{"compound": "Ca2Pd4InSn", "space_group": "P-3m1", "method": "ML-r²SCAN", "small-sphere absorption in water over the 700–1350 nm range [μm²/μm³]": 5.1}
{"compound": "monoclinic Fe(NH3)2NbO4", "space_group": "P21/c", "method": "ML-r²SCAN+U shifted to the HSE06 gap", "estimated absorption edge offset above E_g [eV]": 0.09}